Approximate values from a learned model for known or invented materials (not first-principles results).

Pt2Si/AlGaN2(000-1) Schottky contact by ML-r2SCAN with HSE06 band edges (remark: this method failed a lab check) => Schottky barrier height for electrons 2.0 eV
ZrB12/InGaP2(110) Schottky contact by ML-r2SCAN with HSE06 band edges (remark: this method failed a lab check) => Schottky barrier height for electrons 0.6 eV
Ti2Ga/GaSb(001) Schottky contact by ML-r2SCAN with HSE06 band edges (remark: this method failed a lab check) => Schottky barrier height for electrons 0.4 eV
TaRu/O-terminated diamond(001) Schottky contact by ML-r2SCAN with HSE06 band edges (remark: this method failed a lab check) => Schottky barrier height for electrons 3.1 eV
Be/H-terminated diamond(110) Schottky contact by ML-r2SCAN with HSE06 band edges (remark: this method failed a lab check) => Schottky barrier height for electrons 4.9 eV
LaC2 on Si(111) by ML-r2SCAN with HSE06 band edges (remark: this method failed a lab check) => Schottky barrier height for electrons 0.4 eV
Y5Ge3 on c-BN(001) by ML-r2SCAN with HSE06 band edges (remark: this method failed a lab check) => Schottky barrier height for electrons 3.3 eV
Mg2Cu/AlN(0001) Schottky contact by ML-r2SCAN with HSE06 band edges (remark: this method failed a lab check) => Schottky barrier height for electrons 2.6 eV